Machine-learning estimates, not calculations

compound & method & work of separation per unit area [J/m²] \\
\hline
L12 ThRh3 (111)/cubic VN (100) & ML-estimated r2SCAN+rVV10 & 2.38 \\